1. MgIr3OsRu [#63]: ML-r²SCAN shear modulus of elasticity 154 GPa
2. Mn8Cu8NiAg6Sb [#2]: ML-r²SCAN shear modulus of elasticity 39.3 GPa
3. TiPtGeN [P4/nmm]: ML-r²SCAN shear modulus of elasticity 54 GPa
4. K6SrCl8 [#164]: ML-r²SCAN shear modulus of elasticity 9.3 GPa
5. Cd5In2Te8 [I-4m2]: ML-r²SCAN shear modulus of elasticity 14.2 GPa
6. SrBe2TeSe3 [#26]: ML-r2SCAN+rVV10 shear modulus of elasticity 23.2 GPa
7. Sc7Al2Te2 [Imm2]: ML-r2SCAN+rVV10 shear modulus of elasticity 41.4 GPa
8. Pt3Sb2Se2 [#199]: ML-r²SCAN shear modulus of elasticity 18.5 GPa
9. Ca2Zn4Ga7CuRh4 [P-4m2]: ML-r²SCAN shear modulus of elasticity 26.1 GPa
10. CaLaNi4Ge4 [#123]: ML-r²SCAN shear modulus of elasticity 45.2 GPa
11. Be5Te4S [I-4m2]: ML-r2SCAN+rVV10 shear modulus of elasticity 46.2 GPa
12. Ca2LaIn9 [#123]: ML-r²SCAN shear modulus of elasticity 25.7 GPa
13. In2CrS4 [#74]: ML-r²SCAN shear modulus of elasticity 25.1 GPa
14. RhYS [#44]: ML-r2SCAN+rVV10 shear modulus of elasticity 44.2 GPa
15. Zr2MgIn [#225]: ML-r²SCAN shear modulus of elasticity 37.4 GPa
16. La2Cu2Ga [#65]: ML-r²SCAN shear modulus of elasticity 19.5 GPa